# Predictions of a model fitted to DFT for materials that may not exist (not first-principles results)

Li3Ca5MnPN7 (C2/c) was studied in ML-r²SCAN (remark: without LO-TO splitting), where its highest zone-center phonon equals 916 cm-1.
SrGa2Sb2Se7 (R32) was studied in ML-HSE06 (remark: without LO-TO splitting), where its highest zone-center phonon equals 281 cm-1.
ScGa3Hg3Sb3Te6 (Pmm2) was studied in ML-r²SCAN+rVV10 (remark: without LO-TO splitting), where its highest zone-center phonon equals 240 cm-1.
Li2Lu2AlSbTe5 (C2/m) was studied in ML-r²SCANh (remark: without LO-TO splitting), where its highest zone-center phonon equals 345 cm-1.
BaCrTeO6 (P-31c) was studied in ML-r²SCAN (remark: without LO-TO splitting), where its highest zone-center phonon equals 718 cm-1.
Within ML-r²SCAN+rVV10, tellurium disulfide (P2_1) (remark: without LO-TO splitting) is found to have a highest zone-center phonon of 416 cm-1.
Within ML-r²SCAN, RbCdCl3 (Pm-3m) (remark: without LO-TO splitting) is found to have a highest zone-center phonon of 250 cm-1.
Nd2TeO6 (P2_12_12_1) was studied in ML-r²SCAN (remark: without LO-TO splitting), where its highest zone-center phonon equals 740 cm-1.
Within ML-r²SCAN, cesium hexafluororhenate(IV) (P-3m1) (remark: without LO-TO splitting) is found to have a highest zone-center phonon of 609 cm-1.
LiTl3O2 (P-1) was studied in ML-PBEsol+U (remark: without LO-TO splitting), where its highest zone-center phonon equals 512 cm-1.
Within ML-r²SCAN, PrOs2B2 (Fddd) (remark: without LO-TO splitting) is found to have a highest zone-center phonon of 804 cm-1.
Ag2MgSiTe4 (C2) was studied in ML-HSEsol (remark: without LO-TO splitting), where its highest zone-center phonon equals 362 cm-1.
Within ML-r²SCAN+U, Ba2Nb2O7 (Imma) (remark: without LO-TO splitting) is found to have a highest zone-center phonon of 835 cm-1.
MgVO(AsO4) (P2_12_12_1) was studied in ML-r²SCAN (remark: without LO-TO splitting), where its highest zone-center phonon equals 930 cm-1.
barium zincate (Pna2_1) was studied in ML-r²SCAN+U (remark: without LO-TO splitting), where its highest zone-center phonon equals 588 cm-1.
Within ML-r²SCAN, ordered Al0.75In0.25GaSe2O (Pna2_1) (remark: without LO-TO splitting) is found to have a highest zone-center phonon of 861 cm-1.
KScH4P4O14 (P-1) was studied in ML-r²SCAN+rVV10 (remark: without LO-TO splitting), where its highest zone-center phonon equals 3420 cm-1.
Within ML-r²SCAN+U, GaWRuO6 (Pc) (remark: without LO-TO splitting) is found to have a highest zone-center phonon of 825 cm-1.
Within ML-r²SCAN+U, Mg2CrWO6 (P21/c) (remark: without LO-TO splitting) is found to have a highest zone-center phonon of 803 cm-1.
MgIBr (Pnma) was studied in ML-r²SCAN+rVV10 (remark: without LO-TO splitting), where its highest zone-center phonon equals 287 cm-1.
Cu2TiSe3 (C2/m) was studied in ML-r²SCAN (remark: without LO-TO splitting), where its highest zone-center phonon equals 310 cm-1.
Cs2CuSb (Cmcm) was studied in ML-r²SCAN (remark: without LO-TO splitting), where its highest zone-center phonon equals 223 cm-1.
Within ML-r²SCAN+rVV10, Ag2CdSnTe3S (Cm) (remark: without LO-TO splitting) is found to have a highest zone-center phonon of 305 cm-1.
HgO2 (Pa-3) was studied in ML-r²SCAN (remark: without LO-TO splitting), where its highest zone-center phonon equals 742 cm-1.
Within ML-r²SCANh, zinc tantalate (P4_2/nmc) (remark: without LO-TO splitting) is found to have a highest zone-center phonon of 918 cm-1.
Sr2Ge3O8 (P21/c) was studied in ML-r²SCAN+rVV10 (remark: without LO-TO splitting), where its highest zone-center phonon equals 882 cm-1.
Within ML-r²SCAN, Ba2CuInS4 (C2) (remark: without LO-TO splitting) is found to have a highest zone-center phonon of 341 cm-1.
KYMnWO6 (P21) was studied in ML-r²SCAN+U (remark: without LO-TO splitting), where its highest zone-center phonon equals 834 cm-1.
Pt3SeS2 (P4_2/mmc) was studied in ML-r²SCAN+rVV10 (remark: without LO-TO splitting), where its highest zone-center phonon equals 462 cm-1.
BaNi(SeO4)2 (R-3) was studied in ML-r²SCAN+U (remark: without LO-TO splitting), where its highest zone-center phonon equals 893 cm-1.
Within ML-r²SCAN, CuAl3As2Se2 (P-4m2) (remark: without LO-TO splitting) is found to have a highest zone-center phonon of 404 cm-1.
C8H10O3 (P21) was studied in ML-r²SCAN+rVV10 (remark: without LO-TO splitting), where its highest zone-center phonon equals 3215 cm-1.